Machine-learning estimates, not calculations

ML-estimated HSE06 predicts that a single Cu interstitial and an empty Si lattice site on neighbouring sites in α-quartz SiO2 has a fixed-charge binding energy (q = -1) of 5.23 eV.